ML estimates for known or invented materials (not calculations).

lanthanum aluminum iron antimonide (LaAlFeSb<sub>2</sub>) (Fmm2, #42) / ML-DFT-r2SCAN / imaginary part of the dielectric constant due to interband transitions at 2 eV 19.7
Sc<sub>2</sub>Si<sub>5</sub>Ir<sub>3</sub>Rh<sub>5</sub> (R-3m, #166) / ML-DFT-r2SCAN / imaginary part of the dielectric constant due to interband transitions at 2 eV 19.8
Mg7Zr8GaAg8 (P42/nmc) / ML-DFT-r2SCAN / imaginary part of the dielectric constant due to interband transitions at 2 eV 21.2
Co<sub>7</sub>Ni<sub>3</sub>P<sub>9</sub>Au<sub>7</sub> (R3m, #160) / ML-DFT-r2SCAN / imaginary part of the dielectric constant due to interband transitions at 2 eV 18.6